# Estimates from a network trained on simulations (not calculations)

Formula & Symmetry & Case & Functional & Remark & Result \\
\hline
ZrSi2N4 & Cc & at 300 K & ML-DFT (r2SCAN) & - & isotopically pure lattice thermal conductivity 12 W/(m K) \\
CaLaGa3O7 & Cmm2 & - & ML-r²SCANh & - & estimated energy gap 4.9 eV \\
β-Al0.5Ga1.5O3/β-AlIn0.5Ga0.5O3 on β-Al0.75In0.5Ga0.75O3(001) & - & - & an ML model of a dielectric-dependent hybrid + spin-orbit coupling & this method failed a lab check & conduction band offset ΔE_c (positive if lower in the first layer) -0.1 eV \\
Ga3Cu5Ag10S3O9 & P-4m2 & - & ML-DFT (r2SCAN) & - & α_V/3 at 300 K 9 ppm/°C \\
NaPb2LaS4 & I4/mmm & interstitial S & ML-r²SCAN+rVV10 with HSE06 band edges & further charges may be stable & (0/1+) defect level above the top of the valence band 0.0 eV \\
junction between InₓAl₁₋ₓN (x = 0.1875) and aluminum nitride on GaN(0001) & - & - & ML-HSE06 + spin-orbit coupling & this method failed a lab check & valence band offset ΔE_v (positive if lower in the second layer) 0.2 eV \\
orthorhombic niobium monoboride (010)/cubic iron(II,III) oxide (100) interface & - & - & ML-r²SCAN+rVV10 & this method failed a lab check & interfacial work of separation 3.9 J/m^2 \\
non-crystalline B₅₃N₁₆Nb₃₁ & - & - & ML-DFT (r2SCAN) & a learned potential made the glass; the modulus is about 15% above a fully relaxed glass's & elastic modulus 252 GPa \\
BaSrIn2Se5 & Cmc21 & - & ML-HSEsol & - & estimated energy gap 1.8 eV \\
a-HfO₂ with a Pb₃Co metal gate & - & - & ML-DFT (r2SCAN) & a learned potential made the glass & unrelaxed W_ad 0.2 J/m^2 \\
BiO₅SSc & P-1, No. 2 & - & ML-DFT (r2SCAN) & without LO-TO splitting & ω_max(Γ) 998 1/cm \\
KPd6As4 & P-6m2 & - & ML-DFT (LDA) & - & formation energy from the elements -0.4 eV per atom \\
Mg2CdBr6 & P-31m & - & ML-r²SCAN+rVV10 & - & estimated energy gap 4.0 eV \\
a-Al₂O₃ with an AuY metal gate & - & - & ML-DFT (r2SCAN) & a learned potential made the glass; this method failed a lab check & metal gate effective work function 3.5 eV \\
Co(0001) on Zr-ended Zr2SnC(0001) (211 MAX structure) & - & - & ML-r²SCAN+rVV10 & this method failed a lab check & interfacial work of separation 4.5 J/m^2 \\
platinum & Fm-3m, No. 225 & dilute Ag dopant & ML-DFT (r2SCAN) & - & solution energy referenced to the solute's elemental chemical potential 0.1 eV \\
BeIn2S4 & I-42m & - & ML-DFT (r2SCAN) & - & electron effective mass 0.26 mₑ \\
non-crystalline Ge₂₈Se₆₁Te₁₁ & - & - & ML-r²SCAN with HSE06's shift & a learned potential made the glass; this method failed a lab check & estimated E_g (Tauc) 1.4 eV \\
AgF₆NaTi & Aea2, No. 41 & - & ML-DFT (r2SCAN) & - & r2SCAN electronic dielectric constant 2.5 \\
Ca6RhGa2 & P-62m & - & ML-DFT (r2SCAN) & - & formation energy from the elements -0.3 eV per atom \\
BCaPt₃ & P4mm, No. 99 & - & ML-DFT (r2SCAN) & - & intrinsic resistivity at 300 K 8 μΩ-cm \\
Bi₂Fe₄Si & I4/mcm, No. 140 & (001) facet & an ML model of the study of adsorption in HSE06 (starting from r²SCAN's structures) & - & hydrogen adsorption energy calculated with the HSE06 hybrid functional -0.2 eV \\
Cd₃Co₆Cr₆Cu₃Li₈ & P4/mbm, No. 127 & - & ML-DFT (r2SCAN) & - & formation energy from the elements 0.1 eV per atom \\
CdCs₂F₆Zn & Fm-3m, No. 225 & - & ML-r²SCAN+U & - & estimated energy gap 4.4 eV \\